Estimates for ideal, clean interfaces

formula	functional	remark	W_sep [J/m²]
P-4m2 InGaSb2 (112) [zincblende (110)]/Pa-3 MgSe2 (110)	ML-estimated r2SCAN+rVV10	-	0.84
P-3m1 HfS2(0001) on R-3m Bi2Se3(0001)	ML-estimated r2SCAN+rVV10	-	0.23
Fdd2 Y3Ge5 (001)/P63/mmc TaS2 (0001)	ML-estimated r2SCAN+rVV10	-	0.85
Im-3m Li (110)/Ia-3 Dy2O3 (110)	ML-estimated r2SCAN+rVV10	this method failed a lab check: work of separation	1.46
Pm-3m SrTl (110)/Pnma SrGd2O4 (001)	ML-estimated r2SCAN+rVV10	this method failed a lab check: work of separation	1.04
Fm-3m YPo (100)/Pm-3m ScPt (110)	ML-estimated r2SCAN+rVV10	-	1.33
P6/mmm FeSn (0001)/P6/mmm TiB2 (0001)	ML-estimated r2SCAN+rVV10	-	4.5
Ibam Ti6Ge5 (010)/Pm-3m LaMg (100)	ML-estimated r2SCAN+rVV10	-	2.42
Fm-3m CaF2 (110)/Cmc21 Bi2GeO5 (100)	ML-estimated r2SCAN+rVV10	-	0.89
P63/mmc Ti3Al(0001) on I4/m Nb5Te4(100)	ML-estimated r2SCAN+rVV10	-	1.59
Pa-3 MgSe2 (110)/F-43m TbNiSb (100)	ML-estimated r2SCAN+rVV10	-	1.84
Im-3m Nb(100) on P-3m1 Er2O2Se(01-11)	ML-estimated r2SCAN+rVV10	this method failed a lab check: work of separation	1.78
P63/mmc Zr3Al3C5(0001) on Fm-3m Ag(100)	ML-estimated r2SCAN+rVV10	-	2.45
Pm-3m Sc3InN (111)/P63/mmc Hf (0001)	ML-estimated r2SCAN+rVV10	-	4.13
P-4m2 HgCdTe2 (001) [zincblende (100)]/P21/c TaON (11-1)	ML-estimated r2SCAN+rVV10	-	0.42
Fm-3m Cs2PtCl6 (100)/Fm-3m BaS (100)	ML-estimated r2SCAN+rVV10	-	0.17
P6/mmm ScB2(11-20) on P4/nmm AgLaOS(001)	ML-estimated r2SCAN+rVV10	this method failed a lab check: work of separation	2.33
I4/mcm Hf2Ge (211)/P63/mmc Ta2GaC (0001)	ML-estimated r2SCAN+rVV10	-	4.51
P63/mmc NiSb (10-10)/Cmcm MgTi2O5 (110)	ML-estimated r2SCAN+rVV10	this method failed a lab check: work of separation	0.35
Pmmn CuTe(001) on Cmcm Hf3AlN(001)	ML-estimated r2SCAN+rVV10	-	1.69
Pm-3m VIr3 (110)/Pnma Fe3C (010)	ML-estimated r2SCAN+rVV10	-	5.74
I-42d AgInSe2(101) on P63/mmc BN(0001)	ML-estimated r2SCAN+rVV10	-	0.24
Pc Ag2ZnSiO4 (010)/P42/mnm ZnF2 (101)	ML-estimated r2SCAN+rVV10	-	0.84
Pnma PbCl2(100) on F-43m TaRuSb(110)	ML-estimated r2SCAN+rVV10	-	1.18